Estimates from a network trained on simulations for known or invented materials (not first-principles results):

## CsMoAl2 in Fm-3m
ML-DFT (r2SCAN) results
cohesion energy: 3.29 eV atom⁻¹

## Rb4TlHg3F12 in Im-3m
ML-DFT (r2SCAN) results
density of states at the Fermi energy including spin-orbit interaction: 0.146 per eV per atom

## Sr4Ga6O13 in I-43m
ML-DFT (r2SCAN) results
max. energy harvesting FoM: 1.88 GPa

## Ni9Sn2GeO15 in P-1
ML-r2SCAN+U results
maximum on-site magnetic moment: 1.70 μB

## HfNbSb in P4/nmm
ML-DFT (r2SCAN) results
ħω of the lowest plasmon: 18.4 eV

## Hf3Ta4MnN5 in I-4m2
ML-DFT (r2SCAN) results
atomic volume: 12.5 Å3/atom

## Cs2GeTe2S in C2/m
ML-r2SCAN+rVV10 results
estimated E_g (direct): 1.68 eV

## V2Rh3In in P-3m1
ML-DFT (r2SCAN) results
maximum on-site magnetic moment: 1.28 μB